# A fitted model's guesses (not calculations)

formula  space group  case  theory  remark  result
NaLi$_{2}$Cu$_{3}$N$_{2}$  I4$_{1}$/acd  (101) surface plane  ML-r2SCAN+rVV10  -  VBM depth below vacuum 2.87 eV
Al$_{0.8125}$Ga$_{0.1875}$P/Al$_{0.625}$Ga$_{0.375}$As interface, coherently strained to (001)-oriented In$_{0.0625}$Ga$_{0.9375}$As  -  -  ML-HSE06 with spin–orbit coupling  this method failed a lab check  VBO (Al$_{0.8125}$Ga$_{0.1875}$P relative to Al$_{0.625}$Ga$_{0.375}$As) -0.42 eV
RuAs$_{2}$(101) [Pnnm]/Mo$_{2}$C(111) [Pbcn] interface  -  -  ML-r2SCAN+rVV10  this method failed a lab check  work of separation W$_{sep}$ 3.63 J m⁻²
Ba2Mg6Ga3  P-62m  (10-10) surface  ML-r2SCAN  -  surface energy σ 0.65 J m⁻²
Ca$_{2}$Pt$_{9}$P  P4/mmm  (110) surface plane  ML-r2SCAN  -  electron work function 4.37 eV
Mg$_{3}$In$_{2}$Te$_{4}$  P-3m1  (10-13) surface plane  ML-r2SCAN  -  surface energy σ 0.23 J m⁻²
magnesium stannide  Fm-3m  -  ML-r2SCAN  -  effective hole mass 0.284 m₀
TlCuGe$_{2}$TeSe$_{5}$  P2$_{1}$2$_{1}$2  -  an ML model of an optimally tuned hybrid with spin-orbit coupling  -  predicted VBM–CBM gap 1.52 eV